Within ML-r2SCAN, the Si–Ag antisite pair in Ag8Ca4Fe2La2Si9 (Immm) (charge: 0) is found to have an energy required to interchange two atoms on nearby lattice sites of 0.3 eV.
The Sc–Ga antisite pair in GaScY (Pnma) (charge: 0) was studied in ML-r2SCAN, where its energy required to interchange two atoms on nearby lattice sites equals 2.0 eV.
Within ML-r2SCAN, the Ir–Lu antisite pair in Ir3Lu3O11 (Pn-3) (charge: 0) is found to have an energy required to interchange two atoms on nearby lattice sites of 3.0 eV.
Within ML-r2SCAN, the Gd–S antisite pair in AgGdS2 (P41212) (charge: 0) is found to have an energy required to interchange two atoms on nearby lattice sites of 7.5 eV.
Within ML-r2SCAN, the Ag–Rh antisite pair in AgRh3 (Pm-3m) (charge: 0) is found to have an energy required to interchange two atoms on nearby lattice sites of -0.1 eV.
The Ge–Hf antisite pair in GeHf3O8 (I-42m) (charge: 0) was studied in ML-r2SCAN, where its energy required to interchange two atoms on nearby lattice sites equals 1.4 eV.
Within ML-r2SCAN, the B–Ca antisite pair in B3Ca2O9RbZn2 (P2/c) (charge: 0) is found to have an energy required to interchange two atoms on nearby lattice sites of 3.6 eV.
The Cr–Ni antisite pair in Cr2CuGeNiO7 (Fddd) (charge: 0) was studied in ML-r²SCAN+U, where its energy required to interchange two atoms on nearby lattice sites equals 0.9 eV.
The Ir–Sc antisite pair in IrO12Sc6 (R-3) (charge: 0) was studied in ML-r2SCAN, where its energy required to interchange two atoms on nearby lattice sites equals 1.6 eV.
The Ba–Hf antisite pair in BaHfP2Se8 (C2/m) (charge: 0) was studied in ML-r2SCAN, where its energy required to interchange two atoms on nearby lattice sites equals 2.8 eV.
Within ML-r²SCAN+rVV10, the Sb–Ge antisite pair in GeSb4Te7 (P-3m1) (charge: 0) is found to have an energy required to interchange two atoms on nearby lattice sites of 0.1 eV.
Within ML-r2SCAN, the Pt–Au antisite pair in Au3Cu3Pt2 (Ima2) (charge: 0) is found to have an energy required to interchange two atoms on nearby lattice sites of 0.0 eV.
Within ML-r2SCAN, the Pt–Hf antisite pair in Hf3NPt (Pnma) (charge: 0) is found to have an energy required to interchange two atoms on nearby lattice sites of 4.2 eV.
The P–Rb antisite pair in P2PtRb3 (C2/c) (charge: 0) was studied in ML-r2SCAN, where its energy required to interchange two atoms on nearby lattice sites equals 3.3 eV.
The In–Sr antisite pair in In2O5Sr2 (Pnma) (charge: 0) was studied in ML-r2SCAN, where its energy required to interchange two atoms on nearby lattice sites equals 1.9 eV.
Rh and Pd on each other's sites in Rh7PdSi8 (P-1) (charge: 0) was studied in ML-r2SCAN, where its energy required to interchange two atoms on nearby lattice sites equals 0.1 eV.
Within ML-r2SCAN, the Ni–Si antisite pair in MoNiSi (Pnma) (charge: 0) is found to have an energy required to interchange two atoms on nearby lattice sites of 2.2 eV.
The Co–Fe antisite pair in Co6Fe5Ge (Immm) (charge: 0) was studied in ML-r2SCAN, where its energy required to interchange two atoms on nearby lattice sites equals 0.2 eV.
Nd and Ge on each other's sites in NdMn4Ge12 (Im-3) (charge: 0) was studied in ML-r2SCAN, where its energy required to interchange two atoms on nearby lattice sites equals 2.8 eV.
The Mg–Al antisite pair in Al3MgN5Sn (P21) (charge: 0) was studied in ML-r2SCAN, where its energy required to interchange two atoms on nearby lattice sites equals 0.5 eV.
Within ML-r2SCAN, the Ag–Ga antisite pair in Ag4Ga7Zn7 (Cmm2) (charge: 0) is found to have an energy required to interchange two atoms on nearby lattice sites of -0.1 eV.
Within ML-r2SCAN, the Si–W antisite pair in SiW (Pmma) (charge: 0) is found to have an energy required to interchange two atoms on nearby lattice sites of 4.0 eV.
Within ML-r2SCAN, the C–N antisite pair in C3Ga5N (P63/mmc) (charge: 0) is found to have an energy required to interchange two atoms on nearby lattice sites of -0.1 eV.
La and Te on each other's sites in La2Te (P-3m1) (charge: 0) was studied in ML-r²SCAN+rVV10, where its energy required to interchange two atoms on nearby lattice sites equals 3.4 eV.